Estimated by a model fitted to DFT

I-42m Cu2CdSnS4(001) on P4/nmm LaCuOS(001) by ML-estimated r2SCAN+rVV10 => ideal work of separation (W_sep) 1 J/m2
tetragonal NbAs(001)/rhombohedral Sb(01-15) interface by ML-estimated r2SCAN+rVV10 => ideal work of separation (W_sep) 3 J/m2
Heusler Co2MnGe(110)/C49 ZrSi2(021) interface by ML-estimated r2SCAN+rVV10 => ideal work of separation (W_sep) 3.4 J/m2
cubic NbC(100)/cubic LuNiSb(100) interface by ML-estimated r2SCAN+rVV10 (remark: this method failed a lab check: work of separation) => ideal work of separation (W_sep) 1.9 J/m2
antiperovskite Ti3AlN(100)/cubic LaPd3(110) interface by ML-estimated r2SCAN+rVV10 => ideal work of separation (W_sep) 3.5 J/m2
cubic RuAl(111)/cubic TbHg(110) interface by ML-estimated r2SCAN+rVV10 => ideal work of separation (W_sep) 3.7 J/m2
cubic CoSi(110)/cubic YH2(110) interface by ML-estimated r2SCAN+rVV10 => ideal work of separation (W_sep) 1.9 J/m2
P21/m MoTe2(001) on P21/m HfTe3(001) by ML-estimated r2SCAN+rVV10 => ideal work of separation (W_sep) 0.3 J/m2
C15 NdPt2(110)/cubic ZnSe(110) interface by ML-estimated r2SCAN+rVV10 (remark: this method failed a lab check: work of separation) => ideal work of separation (W_sep) 1.5 J/m2
CsCl-type TbZn(110)/A15 Nb3Te(100) interface by ML-estimated r2SCAN+rVV10 => ideal work of separation (W_sep) 3 J/m2
Fd-3m Ti2C(111) on P63/mmc Ti2AlC(0001) by ML-estimated r2SCAN+rVV10 => ideal work of separation (W_sep) 5.4 J/m2
monoclinic SrBi2O4(100)/cubic CdSe(110) interface by ML-estimated r2SCAN+rVV10 => ideal work of separation (W_sep) 0.4 J/m2
L12 ScRh3(100)/fcc Pd(110) interface by ML-estimated r2SCAN+rVV10 => ideal work of separation (W_sep) 4.1 J/m2
hexagonal BaAg5(11-21)/cubic CuCl(110) interface by ML-estimated r2SCAN+rVV10 (remark: this method failed a lab check: work of separation) => ideal work of separation (W_sep) 1.3 J/m2
TiSi2(010) [Fddd]/rhombohedral RbNdSe2(10-14) interface by ML-estimated r2SCAN+rVV10 (remark: this method failed a lab check: work of separation) => ideal work of separation (W_sep) 0.8 J/m2
cubic RhSi(100)/hexagonal Re(0001) interface by ML-estimated r2SCAN+rVV10 => ideal work of separation (W_sep) 4.2 J/m2